the lanthanum nickel palladium phosphide La2NiPd3P4 (space group No. 115) was studied in ML-r²SCAN, where its reflectivity at 650 nm equals 42.7 %.
Within ML-r2SCAN shifted to the HSE06 gap, the cadmium scandium niobium oxide Cd2ScNbO6 (space group No. 15) is found to have a threshold energy for direct absorption of 1 per micrometer of 4.27 eV.